# Values estimated by a neural network for possibly hypothetical materials

| crystal | symmetry | functional | result |
|---|---|---|---|
| CaO6Sc2Te | C2/c | ML-HSE06 | ε_inf 3.76 |
| AlTaO4(010)/TlCl(110), fit 3 | - | ML-r2SCAN+rVV10 with HSE06 band edges | valence band offset E_v(film) − E_v(substrate) -1.21 eV |